Approximate values: calculated results with some random noise added.

Density functional theory with approximate HSE06 puts the metastable acceptor level (0/1-) below Ec for the Cu interstitial complexed with substitutional Zn on the Al site in α-alumina (R-3c, #167) (remark: Zn_Al–Cu_i can rearrange into a lower defect) at about 0.7 eV.
Question: For F on S's site next to interstitial H in 2H-MoS2 (P63/mmc), what is the metastable double donor level (2+/1+) below Ec in approximate HSE06? Answer: about 0.75 eV.
For substitutional La on the Zr site complexed with substitutional La on the Hf site in HZO (Pc, #7, chemically ordered alloy), the approximate HSE06 metastable acceptor level (0/1-) below Ec is about 4.2 eV.
In this work, the metastable transition level (5+/4+) below Ec for Cl on O's site next to interstitial O in alpha-Al2O3 (R-3c) (remark: Cl_O–O_i(+5) can rearrange into a lower defect; Cl_O–O_i(+5) has rearranged away from the named sites; Cl_O–O_i(+5) may not be converged) at the approximate HSE06 level is 7.8 eV.
The entry for substitutional Ge on the Y site complexed with substitutional F on the O site in cubic yttrium oxide (Ia-3, #206) records the approximate HSE06 metastable donor level (1+/0) below Ec as 2.33 eV.
For the metastable donor level (1+/0) below Ec of the H interstitial complexed with a Si substitutional in germanium, approximate HSE06 yields 0.31 eV.
